Values estimated by a neural network for possibly hypothetical materials (not first-principles results)

1. amorphous Al63Ni29Ti8 oxide: ML-r2SCAN+rVV10 (remark: a learned potential made the glass) formation energy -2.88 eV/atom
2. amorphous Ge6Si4Te68Sn22: ML-r2SCAN+rVV10 (remark: a learned potential made the glass) formation energy -0.02 eV/atom
3. Ag0.22Te0.42S0.36 glass: ML-r2SCAN+rVV10 (remark: a learned potential made the glass) formation energy 0.07 eV/atom
4. Hf0.36Sc0.31Zr0.25Al0.08O1.805 glass: ML-r2SCAN+rVV10 (remark: a learned potential made the glass) formation energy -3.70 eV/atom
5. Al0.57Te0.31Si0.12O1.715 glass: ML-r2SCAN+rVV10 (remark: a learned potential made the glass) formation energy -2.44 eV/atom
6. Zn0.75Sn0.25O1.25 glass: ML-r2SCAN+rVV10 (remark: a learned potential made the glass) formation energy -1.62 eV/atom
7. HfLaSiBaOxNy glass (Hf:La:Si:Ba = 51:33:12:4, O:N = 86:14): ML-r2SCAN+rVV10 (remark: a learned potential made the glass) formation energy -3.35 eV/atom
8. Ta0.28Te0.4Se0.18S0.14 glass: ML-r2SCAN+rVV10 (remark: a learned potential made the glass) formation energy -0.50 eV/atom